ML estimates for possibly hypothetical materials (not first-principles results):

When crystalline Zr3MoN4/a-HfO2 is calculated with ML-r2SCAN meta-GGA (remark: a learned potential made the glass; this method failed a lab check), the WF_eff is 3.48 eV.
We ran ML-r2SCAN meta-GGA on crystalline WAlN2/a-ZrO2, with 4.5 O/nm² at the interface (remark: a learned potential made the glass; this method failed a lab check) and found that its WF_eff is 4.10 eV.
When Mo3Nb/a-HfSiO4 is calculated with ML-r2SCAN meta-GGA (remark: a learned potential made the glass; this method failed a lab check), the WF_eff is 4.10 eV.
When Zr3Rh/a-HfO2, with 7 O/nm² at the interface is calculated with ML-r2SCAN meta-GGA (remark: a learned potential made the glass; this method failed a lab check), the WF_eff is 3.50 eV.
When Ag3Ta/a-HfO2, with 2 O/nm² at the interface is calculated with ML-r2SCAN meta-GGA (remark: a learned potential made the glass; this method failed a lab check), the WF_eff is 4.34 eV.
We ran ML-r2SCAN meta-GGA on crystalline Mo3Ti/a-HfO2 (remark: a learned potential made the glass; this method failed a lab check) and found that its WF_eff is 3.90 eV.
We ran ML-r2SCAN meta-GGA on Mg3Ba on amorphous ZrO2 (remark: a learned potential made the glass; this method failed a lab check) and found that its WF_eff is 3.52 eV.
When crystalline Si3Zr/a-Al2O3, with 7 O/nm² at the interface is calculated with ML-r2SCAN meta-GGA (remark: a learned potential made the glass; this method failed a lab check), the WF_eff is 4.01 eV.
We ran ML-r2SCAN meta-GGA on crystalline LuNbN2 on amorphous SiO2 (remark: a learned potential made the glass; this method failed a lab check) and found that its WF_eff is 3.79 eV.
When crystalline HfTaC2/a-HfO2 is calculated with ML-r2SCAN meta-GGA (remark: a learned potential made the glass; this method failed a lab check), the WF_eff is 3.87 eV.
When crystalline ZrC/a-HfSiO4, with 4.5 O/nm² at the interface is calculated with ML-r2SCAN meta-GGA (remark: a learned potential made the glass; this method failed a lab check), the WF_eff is 3.85 eV.
We ran ML-r2SCAN meta-GGA on crystalline Zr3WC4/a-HfO2, with 7 O/nm² at the interface (remark: a learned potential made the glass; this method failed a lab check) and found that its WF_eff is 3.87 eV.
When crystalline CuCd/a-ZrO2 is calculated with ML-r2SCAN meta-GGA (remark: a learned potential made the glass; this method failed a lab check), the WF_eff is 4.01 eV.
When Ti3Tl/a-Al2O3, with 4.5 O/nm² at the interface is calculated with ML-r2SCAN meta-GGA (remark: a learned potential made the glass; this method failed a lab check), the WF_eff is 3.90 eV.
We ran ML-r2SCAN meta-GGA on Nb3Ta on amorphous HfO2 (remark: a learned potential made the glass; this method failed a lab check) and found that its WF_eff is 3.74 eV.
We ran ML-r2SCAN meta-GGA on crystalline ScWN2 on amorphous HfO2 with 4.5 O/nm² between them (remark: a learned potential made the glass; this method failed a lab check) and found that its WF_eff is 4.53 eV.
When Co3Ir/a-Al2O3, with 7 O/nm² at the interface is calculated with ML-r2SCAN meta-GGA (remark: a learned potential made the glass; this method failed a lab check), the WF_eff is 5.89 eV.
When crystalline PtTaN2/a-HfSiO4 is calculated with ML-r2SCAN meta-GGA (remark: a learned potential made the glass; this method failed a lab check), the WF_eff is 5.02 eV.
When crystalline Ta3HfN4/a-Al2O3 is calculated with ML-r2SCAN meta-GGA (remark: a learned potential made the glass; this method failed a lab check), the WF_eff is 4.72 eV.
When crystalline HfZrC2 on amorphous Al2O3 with 7 O/nm² between them is calculated with ML-r2SCAN meta-GGA (remark: a learned potential made the glass; this method failed a lab check), the WF_eff is 4.13 eV.
We ran ML-r2SCAN meta-GGA on Pt3Cd/a-HfO2 (remark: a learned potential made the glass; this method failed a lab check) and found that its WF_eff is 4.63 eV.
When Hf3Sn on amorphous HfO2 is calculated with ML-r2SCAN meta-GGA (remark: a learned potential made the glass; this method failed a lab check), the WF_eff is 3.50 eV.
When crystalline Nb3Ba on amorphous HfSiO4 with 4.5 O/nm² between them is calculated with ML-r2SCAN meta-GGA (remark: a learned potential made the glass; this method failed a lab check), the WF_eff is 3.58 eV.
When crystalline Bi3Pt/a-HfO2 is calculated with ML-r2SCAN meta-GGA (remark: a learned potential made the glass; this method failed a lab check), the WF_eff is 4.47 eV.
When crystalline AlN/a-HfSiO4 is calculated with ML-r2SCAN meta-GGA (remark: a learned potential made the glass; this method failed a lab check), the WF_eff is 4.09 eV.
When Be3Hf/a-Al2O3 is calculated with ML-r2SCAN meta-GGA (remark: a learned potential made the glass; this method failed a lab check), the WF_eff is 3.72 eV.
We ran ML-r2SCAN meta-GGA on crystalline MoAg/a-ZrO2 (remark: a learned potential made the glass; this method failed a lab check) and found that its WF_eff is 3.91 eV.
We ran ML-r2SCAN meta-GGA on largely disordered CdMn/a-HfO2, with 2 O/nm² at the interface (remark: a learned potential made the glass; this method failed a lab check) and found that its WF_eff is 4.25 eV.
When Sb3W/a-HfO2 is calculated with ML-r2SCAN meta-GGA (remark: a learned potential made the glass; this method failed a lab check), the WF_eff is 4.66 eV.
When CdLu/a-Al2O3 is calculated with ML-r2SCAN meta-GGA (remark: a learned potential made the glass; this method failed a lab check), the WF_eff is 3.41 eV.
We ran ML-r2SCAN meta-GGA on largely disordered Ta3Ca/a-HfSiO4 (remark: a learned potential made the glass; this method failed a lab check) and found that its WF_eff is 3.72 eV.
We ran ML-r2SCAN meta-GGA on InPt/a-HfO2 (remark: a learned potential made the glass; this method failed a lab check) and found that its WF_eff is 4.19 eV.